ML-PBEsol gives Zr3Sc4Ga4B6N8 (R3m) a shear modulus of 137 GPa.
ML-r²SCAN gives La2Cu3Zn (Cm) a shear modulus of 15 GPa.
ML-r2SCAN+rVV10 gives Dy4Sc5PbS10 (No. 1) a shear modulus of 52 GPa.
ML-r2SCAN+rVV10 predicts that NaLi2AgS2 (No. 72) has a shear modulus of 21 GPa.
ML-r²SCAN gives Ta6NbBi (Pm-3) a shear modulus of 85 GPa.
ML-PBEsol predicts that Ba2Sn2C3 (C2/m) has a shear modulus of 27 GPa.
ML-r²SCAN predicts that Sr2CuGa2Sn (No. 187) has a shear modulus of 32 GPa.
ML-r²SCAN predicts that Ba2Pd3CoGe4 (No. 115) has a shear modulus of 31 GPa.